Estimated by a model fitted to DFT

compound	symmetry	case	theory	remark	result
quartz-type GeO2	-	carbon atom occupying an oxygen site next to a V_Ge vacancy	ML-HSE06	-	energy gain upon C_O(0) + v_Ge(0) → C_O–v_Ge(0) 5.82 eV
InGaZnO4	P2/m	Ti on In's site next to Zn on In's site, an ordered alloy	ML-HSE06	-	binding energy for all-neutral constituents 2.78 eV
4H-SiC	-	interstitial cobalt paired with interstitial fluorine	ML-predicted HSE06	-	pair binding energy at total charge -1 0.54 eV
zinc-blende GaAs	F-43m	As occupying one Ga site adjacent to the F_i defect	estimated HSE06	shallow levels aren't counted	location of ε(+1/0) above the valence band edge 0.88 eV
HfZrO4	Pc	complex of Ca replacing a Hf atom and substitutional Ti on the Hf sublattice, an ordered alloy	ML-predicted HSE06	shallow levels aren't counted	location of ε(-2/-3) above the valence band edge 4.16 eV
TiO2	P42/mnm	mobile interstitial Zr, q = +2, rutile	surrogate r2SCAN	-	diffusion barrier 1.64 eV
diamond cubic Si	Fd-3m	B on Si's site next to interstitial Li	estimated HSE06	-	binding energy for all-neutral constituents 1.48 eV
cubic Y2O3	Ia-3	Cl-on-O substitution with one K atom in an interstitial position as its nearest neighbour	ML-estimated HSE06	-	binding energy for Cl_O(0) + K_i(+1) → Cl_O–K_i(+1) 0.12 eV
monoclinic HfO2	-	P_O-H_i complex	estimated HSE06	-	binding energy associated with P_O(-1) + H_i(+1) → P_O–H_i(0) 1.1 eV
zinc-blende SiGe	F-43m	single H interstitial and Ni at an interstitial site on neighbouring sites, an ordered alloy	ML-predicted HSE06	-	neutral-state association energy 0.74 eV
alpha-quartz SiO2	-	Be on Si's site next to Sn on Si's site	estimated HSE06	shallow levels aren't counted	transition level below conduction band (0/-1) 5.33 eV
zinc-blende GaP	F-43m	first-neighbour pair formed by a vacant Ga site and the Ga vacancy	ML-estimated HSE06	shallow levels aren't counted	transition level above valence band (-2/-3) 1.35 eV
zinc-blende InP	F-43m	As_In-Cu_i complex	ML-predicted HSE06	shallow levels aren't counted	(+3/+2) level measured from the valence band maximum 0.19 eV
monoclinic ZrO2	P21/c	complex of one Ba atom in place of a host Zr atom and substitutional Sn on the Zr site at nearest-neighbour separation	ML-estimated HSE06	-	complex binding energy, Ba_Zr(-2) + Sn_Zr(-2) → Ba_Zr–Sn_Zr(-4) -0.43 eV
CuAu-type InGaAs2	-	Ge_Ga-Na_i pair, an ordered alloy	ML-HSE06	-	binding energy when E_F lies at mid-gap -0.34 eV
bixbyite In2O3	-	Mg atom occupying an In site paired with interstitial N	surrogate HSE06	-	binding energy (positive if they attract) (Fermi level at the conduction band's bottom) 0.15 eV